Surrogate-model predictions

| compound | method | remark | work of separation [J/m²] |
|---|---|---|---|
| Ce(001) on top of NiGe(111) | ML-estimated r2SCAN+rVV10 | this method has passed no lab check, and failed one on pairs that react | 3 |
| ThO2(111) with a Nb3Se4(10-10) overlayer | ML-estimated r2SCAN+rVV10 | this method failed a lab check: work of separation | 1 |